Calculated results with some random noise added

Crystal	Space group	Case	Theory	Remark	Result
polar orthorhombic HfO2	Pca21	complex of a tantalum atom occupying a hafnium site and yttrium at a hafnium site	approximate HSE06	some electrons of Ta_Hf–Y_Hf(-3) may be the host's own; some electrons of Ta_Hf–Y_Hf(-4) may be the host's own	ε(-3/-4) above the valence band maximum 5.61 eV
4H-SiC	P63mc	V_Si defect in the first coordination shell of As occupying one Si site	approximate HSE06	As_Si–v_Si(+1) can rearrange into a lower defect; As_Si–v_Si can rearrange into a lower defect; v_Si can rearrange into a lower defect	binding energy at E_F = the valence band's top -0.1 eV